ML-r²SCAN with hybrid band edges gives amorphous Hf0.8Sr0.2O1.31N0.33 on 4H-SiC (remark: a learned potential made the glass; this method failed a lab check) an electron barrier of 0.42 eV. ML-r²SCAN with hybrid band edges gives the interface between a-Si0.6Ca0.4Se1.6 and GaP (remark: a learned potential made the glass; this method failed a lab check) an electron barrier of 1.28 eV.